# ML estimates (not first-principles results)

anti-ThCr2Si2-type Gd₂BiO₂; ML-r²SCAN; shear modulus μ: 34.9 GPa
Nb₄SbPd₄AuC₃ in Fmm2, orthorhombic; ML-r²SCAN; shear modulus μ: 66 GPa
Al₆CuNi₂Bi₂O₁₅ in Pmc2₁, orthorhombic; ML-r²SCAN; shear modulus μ: 82 GPa
Nb₂Ni₃Se₈ in Pbam, orthorhombic; ML-r²SCAN; shear modulus μ: 21.2 GPa
TaMoCN in Pmm2, orthorhombic; ML-r²SCAN; shear modulus μ: 249 GPa
SrVO2(O2) in P-1; ML-r2SCAN+U; shear modulus μ: 27.1 GPa
TaSb₃RuO₁₂ in P4̄, tetragonal; ML-r2SCAN+U; shear modulus μ: 90 GPa
TlVO₂(TeO₃) in Pna2₁, orthorhombic; ML-r²SCAN; shear modulus μ: 19.4 GPa
La17GdCu6O36 in C2/m; ML-r2SCAN+U; shear modulus μ: 55 GPa
Be₉C₃P₂ in P2/m, monoclinic; ML-r²SCAN; shear modulus μ: 143 GPa
Cu₂SnTe₃ in Imm2, orthorhombic; ML-r2SCAN+rVV10; shear modulus μ: 22.5 GPa
K8Cr3F18 in P21/c; ML-r²SCAN; shear modulus μ: 15.4 GPa